Estimates for ideal, clean interfaces

At the surrogate r2SCAN+rVV10 level, PdCoO₂(0001) [R3̄m] deposited on KCl(110) [Fm3̄m] (remark: this method failed a lab check: work of separation) shows a work of separation of 0.89 J/m^2.
At the surrogate r2SCAN+rVV10 level, Cr₂AlC(0001) [P6₃/mmc] deposited on Pt(100) [Fm3̄m] shows a work of separation of 5.94 J/m^2.